Estimated by a model fitted to DFT

{"formula": "FeAl6(001)/Cu2SiS3(010) interface", "xc": "ML-estimated r²SCAN+rVV10", "remark": "this method failed a lab check: work of separation", "work of separation [J m-2]": 1.15}
{"formula": "Fm-3m Ir2P(110) on Pnma Sb2S3(101)", "xc": "ML-estimated r²SCAN+rVV10", "remark": "this method failed a lab check: work of separation", "work of separation [J m-2]": 1.41}
{"formula": "ThOTe(001)/TlInTe2(110) interface", "xc": "ML-estimated r²SCAN+rVV10", "work of separation [J m-2]": 0.28}
{"formula": "AlB2(10-11)/CuGaSe2(101) interface", "xc": "ML-estimated r²SCAN+rVV10", "remark": "this method failed a lab check: work of separation", "work of separation [J m-2]": 1.04}